Q: What does ML-r2SCAN with HSE06 band edges give for a RuSb/AlN(0001) Schottky contact (remark: this method failed a lab check)?
A: The Ec − EF at the interface is 1.90 eV.

Q: What does ML-r2SCAN with HSE06 band edges give for a ScP/Ge(100) Schottky contact (remark: this method failed a lab check)?
A: The Ec − EF at the interface is 0.36 eV.

Task: estimate the ML-r2SCAN with HSE06 band edges result for VB2 on SiGe(001) (remark: this method failed a lab check).
Answer: Ec − EF at the interface 0.69 eV

Q: What does ML-r2SCAN with HSE06 band edges give for an YIr2/Si(110) Schottky contact (remark: this method failed a lab check)?
A: The Ec − EF at the interface is 0.54 eV.

Q: What does ML-r2SCAN with HSE06 band edges give for a ZrZn2/Si(111) Schottky contact (remark: this method failed a lab check)?
A: The Ec − EF at the interface is 0.32 eV.

Task: estimate the ML-r2SCAN with HSE06 band edges result for ErAs on O-terminated diamond(001) (remark: this method failed a lab check; 4f levels left out).
Answer: Ec − EF at the interface 3.67 eV

Q: What does ML-r2SCAN with HSE06 band edges give for a Ta5Si3/β-Ga2O3(001) Schottky contact (remark: this method failed a lab check)?
A: The Ec − EF at the interface is 0.28 eV.

Q: What does ML-r2SCAN with HSE06 band edges give for a HfRu/Si(110) Schottky contact (remark: this method failed a lab check)?
A: The Ec − EF at the interface is 0.41 eV.

Q: What does ML-r2SCAN with HSE06 band edges give for a Ti3Rh5/F-terminated diamond(100) Schottky contact (remark: this method failed a lab check)?
A: The Ec − EF at the interface is 0.85 eV.

Q: What does ML-r2SCAN with HSE06 band edges give for a Nb2Se/β-Ga2O3(100) Schottky contact (remark: this method failed a lab check)?
A: The Ec − EF at the interface is 0.33 eV.

Task: estimate the ML-r2SCAN with HSE06 band edges result for ZrW2 on 4H-SiC(0001) (remark: this method failed a lab check).
Answer: Ec − EF at the interface 1.11 eV

Task: estimate the ML-r2SCAN with HSE06 band edges result for a NbCrN/diamond(111) Schottky contact (remark: this method failed a lab check).
Answer: Ec − EF at the interface 4.23 eV